Ti₂In₅ contact on 4H-SiC(0001̄) / ML-r2SCAN with HSE06 band edges (remark: this method failed a lab check) / n-type barrier height: 1.68 eV
TiCoSb(110) grown on M'-ErTaO₄(110), coincidence cell 2 / ML-r2SCAN+rVV10 with HSE06 band edges (remark: 4f levels left out) / band offset VBM(TiCoSb) − VBM(ErTaO₄): 3.60 eV
monoclinic WCa₂SeO₈ in P2, neutral O vacancy defect (Vac(O)), under oxygen-rich conditions / ML-r2SCAN / E_f: 1.13 eV
tetragonal La₇GeBiSbN₃ in P4mm, (100) slab / ML-RPBE / OH adsorption energy (RPBE): -1.89 eV
GaN/Mg₀.₁₂₅Cd₀.₁₂₅Zn₀.₇₅O heterojunction (substrate: Al₀.₁₈₇₅Ga₀.₈₁₂₅N(0001)) / ML-HSE06 + SOC (remark: this method failed a lab check) / band offset CBM(Mg₀.₁₂₅Cd₀.₁₂₅Zn₀.₇₅O) − CBM(GaN): -0.55 eV
hexagonal Be₃ZnNaF₉ in P6̄c2 / ML-r2SCAN (remark: without LO-TO splitting) / ω_max(Γ): 956 cm-1
trigonal Ti₂Mg₄B in P3̄m1, (0001) slab / ML-r2SCAN / work function: 4.01 eV
hexagonal magnesium telluride (MgTe) in P6₃mc, (101̄0) slab, from the bulk band edges / ML-HSE06 / valence band maximum below the vacuum level: 6.49 eV
LiKF4 in I4/mcm, (100) surface, from the bulk band edges / ML-r2SCAN / valence band maximum below the vacuum level: 8.97 eV
monoclinic Sn₆Zr₄Hf₁₅SbC₁₁ in P2₁/m / ML-r2SCAN, quasi-harmonic to first order / average linear CTE at room temperature (r2SCAN): 6.8 ppm/K
orthorhombic TaMg₅NaO₈ in Immm / ML-HSE06 / estimated electronic band gap: 5.49 eV
monoclinic Ag₂SrSiF₈ in P2/m / ML-r2SCAN / electron band mass: 0.62 m0
triclinic TiSr₂Ba₂N₄ in P1, O on the N site (O(N)) / ML-HSE06 (remark: further charges may be stable) / trap level Et − Ev (+/0): 2.00 eV
monoclinic C₂H₃O₇PU in P2₁/c / ML-r2SCAN+rVV10 / compression modulus: 34.5 GPa
triclinic Be₄Dy₈Sr₃BaO₂₀ in P1, T = 300 K / ML-r2SCAN / lattice contribution to thermal conductivity in the isotopically pure limit: 2.07 W m-1 K-1
Mn3Co2MoBr4O7 in P1 / ML-r2SCAN+U+rVV10 and HSE06 / low-frequency dielectric constant: 11.5
Ru7Ti9O32 in Fmm2, (111) surface / ML-r2SCAN / surface energy: 1.30 J/m²
monoclinic AlPSe₂S₂ in C2 / ML-r2SCAN+rVV10 / electron band mass: 0.76 m0
amorphous SiO2/HfO2 with an oxide layer of 75% Sn and 25% Na / ML-r2SCAN (remark: a learned potential made the glass; this method failed a lab check; the HfO2 is largely crystalline) / threshold voltage shift: -0.449 V
V(110) coating on TiSi(110) / ML-r2SCAN+rVV10 (remark: this method failed a lab check) / interfacial cleavage energy: 3.99 J/m²
Ca2FeAs in Amm2 / ML-r2SCAN / formation enthalpy: -0.59 eV per atom
Ge/MgSSe (Se content 31.25%) heterojunction (substrate: GaAs(001)) / ML-HSE06 + SOC (remark: this method failed a lab check) / band offset VBM(Ge) − VBM(MgS₀.₆₈₇₅Se₀.₃₁₂₅): 2.46 eV
hexagonal Ga₃FeSc₃Ge₂ in P6̄2m, one gallium and one germanium atom with their lattice sites swapped, charge: 0 / ML-r2SCAN / antisite pair formation energy (nearby sites): 0.52 eV
amorphous Si₀.₇₅Co₀.₁₉Zr₀.₀₆ / ML-r2SCAN (remark: a learned potential made the glass; the modulus is about 15% above a fully relaxed glass's) / modulus of elasticity in tension: 129 GPa